Machine-learning estimates

Calculations on Ba5BiBr3CrF14 (space group P6_3/m) with ML-r2SCAN (remark: without LO-TO splitting) yield a highest optical phonon frequency at Γ of 507 cm-1.
With ML-r2SCAN+rVV10, we obtain for La6CuW2O13Cl5 (space group P-1) (remark: without LO-TO splitting) a highest optical phonon frequency at Γ of 830 cm-1.
Calculations on Li6As2PdO10 (space group P42/mnm) with ML-r2SCAN (remark: without LO-TO splitting) yield a highest optical phonon frequency at Γ of 847 cm-1.
With ML-r2SCAN, we obtain for Co2F30Pd7ScV4 (space group Pm) (remark: without LO-TO splitting) a highest optical phonon frequency at Γ of 610 cm-1.
Calculations on B2MgO16S4 (space group P-1) with ML-r2SCAN (remark: without LO-TO splitting) yield a highest optical phonon frequency at Γ of 1400 cm-1.
With ML-r2SCAN+U, we obtain for Ba2FeInO6 (space group Fm-3m) (remark: without LO-TO splitting) a highest optical phonon frequency at Γ of 660 cm-1.
Calculations on Ba2CuIrO8 (space group P-1) with ML-r2SCAN (remark: without LO-TO splitting) yield a highest optical phonon frequency at Γ of 813 cm-1.
With ML-r2SCAN, we obtain for barium gadolinium tantalate (space group R-3) (remark: without LO-TO splitting) a highest optical phonon frequency at Γ of 816 cm-1.
With ML-r2SCAN, we obtain for GeS2Sc4 (space group I4/mmm) (remark: without LO-TO splitting) a highest optical phonon frequency at Γ of 371 cm-1.
Calculations on Al2Be11P24Si11 (space group C2/m) with ML-r2SCAN+rVV10 (remark: without LO-TO splitting) yield a highest optical phonon frequency at Γ of 624 cm-1.
With ML-r2SCAN, we obtain for SrYCuS3 (space group Fm-3m) (remark: without LO-TO splitting) a highest optical phonon frequency at Γ of 302 cm-1.
With ML-r2SCAN, we obtain for N10Nb2PRb (space group Pc) (remark: without LO-TO splitting) a highest optical phonon frequency at Γ of 1637 cm-1.
With ML-r2SCAN, we obtain for ZrNiAs (space group Pnma) (remark: without LO-TO splitting) a highest optical phonon frequency at Γ of 267 cm-1.
With ML-r2SCANh, we obtain for AgH4LiO8P2 (space group Pna2_1) (remark: without LO-TO splitting) a highest optical phonon frequency at Γ of 3226 cm-1.
Calculations on GaSbTe2 (space group Fm-3m) with ML-r2SCAN+rVV10 (remark: without LO-TO splitting) yield a highest optical phonon frequency at Γ of 128 cm-1.
Calculations on C16H12MnN8 (space group C2/c) with ML-r2SCAN (remark: without LO-TO splitting) yield a highest optical phonon frequency at Γ of 3194 cm-1.
Calculations on SeSrTeZn (space group Pm) with ML-r2SCAN+rVV10 (remark: without LO-TO splitting) yield a highest optical phonon frequency at Γ of 223 cm-1.
With ML-r2SCAN+U, we obtain for F6FeMg (space group P-1) (remark: without LO-TO splitting) a highest optical phonon frequency at Γ of 639 cm-1.
Calculations on Mo9O23F8 (space group Pc) with ML-r2SCAN+U (remark: without LO-TO splitting) yield a highest optical phonon frequency at Γ of 1058 cm-1.
With ML-r2SCAN, we obtain for InLa3O6 (space group R-3) (remark: without LO-TO splitting) a highest optical phonon frequency at Γ of 559 cm-1.
With ML-r2SCAN, we obtain for B2Na2O5Zn (space group C2/c) (remark: without LO-TO splitting) a highest optical phonon frequency at Γ of 1421 cm-1.
Calculations on CaNi2 (space group Fd-3m) with ML-r2SCAN (remark: without LO-TO splitting) yield a highest optical phonon frequency at Γ of 265 cm-1.
With ML-r2SCAN, we obtain for Ag7GeSTe3 (space group C2) (remark: without LO-TO splitting) a highest optical phonon frequency at Γ of 282 cm-1.
Calculations on Nb2P (space group Pnma) with ML-r2SCAN (remark: without LO-TO splitting) yield a highest optical phonon frequency at Γ of 407 cm-1.